Estimates for ideal, clean interfaces

Compound, Functional, Remark, Ideal work of separation (W_sep) [J m-2]
cubic Pd3Sn (110)/tetragonal V3B2 (100), ML-estimated r²SCAN+rVV10, -, 4.5
hexagonal Sc5Ge3 (0001)/orthorhombic NiGe (101), ML-estimated r²SCAN+rVV10, -, 2.9
hexagonal YCu5 (0001)/cubic PbS (100), ML-estimated r²SCAN+rVV10, this method failed a lab check: work of separation, 1.9
rhombohedral SrCeN2 (10-14)/orthorhombic Y3TaO7 (010), ML-estimated r²SCAN+rVV10, -, 1.2
hexagonal Hf (10-11)/monoclinic Pb2O3 (100), ML-estimated r²SCAN+rVV10, this method failed a lab check: work of separation, 4.5
R-3 Ba2BiSbO6(01-12) on Pm-3m BaZrO3(100), ML-estimated r²SCAN+rVV10, -, 1.6
cubic Xe (100)/trirutile ZnSb2O6 (100), ML-estimated r²SCAN+rVV10, -, 0.2
rhombohedral TlSbTe2 (0001)/rhombohedral KDyS2 (0001), ML-estimated r²SCAN+rVV10, -, 0.5
hexagonal Nb3S4 (10-10)/rhombohedral AlF3 (01-12), ML-estimated r²SCAN+rVV10, this method failed a lab check: work of separation, 0.7
orthorhombic SrSi6N8 (100)/cubic RuSi (100), ML-estimated r²SCAN+rVV10, -, 2.6
ε-Ni3N (0001)/tetragonal FePt (101), ML-estimated r²SCAN+rVV10, -, 4.4
cubic V3Sn (100)/orthorhombic GeAsSe (001), ML-estimated r²SCAN+rVV10, this method failed a lab check: work of separation, 2
CuAu-I-type MnPt (110)/tetragonal Cu2HgSiTe4 (110), ML-estimated r²SCAN+rVV10, this method failed a lab check: work of separation, 1.6
L12 ThRh3 (100)/cubic BaZrO3 (110), ML-estimated r²SCAN+rVV10, this method failed a lab check: work of separation, 1.6
cubic LiCl (100)/half-Heusler ZrCoBi (100), ML-estimated r²SCAN+rVV10, -, 0.6
hexagonal YSi2 (11-20)/tetragonal Ba2Nb5O9 (001), ML-estimated r²SCAN+rVV10, -, 1.2